Estimated by a model fitted to DFT

Fm-3m Au(111) on Cmcm HfSi2(010) by ML-estimated r²SCAN+rVV10 -> work of separation per unit area 3.13 J/m2
Pt2Si(112) (I4/mmm) on WO3(001) (P4/nmm) by ML-estimated r²SCAN+rVV10 (remark: this method failed a lab check: work of separation) -> work of separation per unit area 0.71 J/m2
Pt2Ge(10-10) (P-62m) on Cr3Si(100) (Pm-3n) by ML-estimated r²SCAN+rVV10 -> work of separation per unit area 4.27 J/m2
CrO2(110) (P42/mnm) on PbSe(110) (Fm-3m) by ML-estimated r²SCAN+rVV10 (remark: this method failed a lab check: work of separation) -> work of separation per unit area 1.06 J/m2